Output of a DFT surrogate for real and hypothetical materials (not simulated directly):

Formula  Symmetry  Method  Static permittivity
GaN₃Sr₃  Pbcn  ML-r2SCAN  18.2
Cl₃Sb  R3̄  ML-r²SCAN and r²SCAN+rVV10  13.2